# ML estimates for real and hypothetical materials (not simulated directly)

PtP2 (Pa-3)
functional: ML-r²SCAN
electronic permittivity: 18.0

monolayer α-In2Se3 (tetrahedral In down) on Co(0001)
functional: ML-r2SCAN+rVV10 with HSE06 band edges
remark: this method failed a lab check
electron barrier: 0.14 eV

Ga₃Si (Pm3̄n), (100) surface plane
functional: ML-GGA-PBEsol
work function: 4.32 eV

Pd₃Rh₇B₂ (R3̄m)
functional: ML-r²SCAN
plasma frequency: 4.64 eV

TiNb2Mo3 (Cmmm)
functional: ML-r²SCAN
shear modulus: 42.9 GPa

ZnAlB₆ (Cmce), neutral missing Zn atom, Zn-rich conditions
functional: ML-r²SCAN
formation energy: 0.62 eV

CsBa₂Bi₂O₇ (I4mm), (110) surface plane
functional: ML-GGA-PBEsol
surface energy: 0.53 J/m2

TlTeCl (Pnnm), Te on Cl's site
functional: ML-HSE
remark: further charges may be stable
transition level above valence band (0/-1): 0.66 eV

Hf₄TiCu (P4/mmm)
functional: ML-r²SCAN
plasma frequency: 3.06 eV

Sr₃Y₃Sc₉Be₂O₂₃ (C2/c), evaluated at temperature T = 300 K
functional: ML-r²SCAN
isotopically pure lattice thermal conductivity: 2.86 W/(m K)

interface of In₀.₃₁₂₅Ga₀.₆₈₇₅As₀.₇₅Sb₀.₂₅ with InₓGa₁₋ₓAs (x = 0.625) on a (001) In₀.₆₂₅Al₀.₃₇₅As substrate
functional: ML-HSE06 + SOC
remark: this method failed a lab check
hole barrier from the first layer into the second: 0.25 eV

BiTeBr (Pnma), (011) surface plane, from the bulk band edges
functional: ML-r2SCAN+rVV10
ionization energy: 6.05 eV